Surrogate-model predictions

hexagonal VB2(10-12)/cubic SrMg(110) junction by ML-predicted r2SCAN+rVV10 -> work of separation 2.22 J/m²
tetragonal NbPd3(101)/hexagonal Ti3Al(10-10) junction by ML-predicted r2SCAN+rVV10 -> work of separation 5.02 J/m²
Fm-3m Pt(111) on P4/mmm K2PdCl4(100) by ML-predicted r2SCAN+rVV10 (remark: this method failed a lab check: work of separation) -> work of separation 0.36 J/m²
orthorhombic MoP2(010)/hexagonal Si3N4(11-20) junction by ML-predicted r2SCAN+rVV10 (remark: this method failed a lab check: work of separation) -> work of separation 1.38 J/m²
hexagonal LiO(11-20)/orthorhombic MoO3(100) junction by ML-predicted r2SCAN+rVV10 -> work of separation 0.67 J/m²
trigonal ZrTe2(0001)/cubic GaAs(110) junction by ML-predicted r2SCAN+rVV10 (remark: this method failed a lab check: work of separation) -> work of separation 0.24 J/m²
orthorhombic CoGe2(111)/cubic BeTe(110) junction by ML-predicted r2SCAN+rVV10 (remark: this method failed a lab check: work of separation) -> work of separation 0.72 J/m²
cubic La(100)/orthorhombic ZrSi2(001) junction by ML-predicted r2SCAN+rVV10 -> work of separation 2.6 J/m²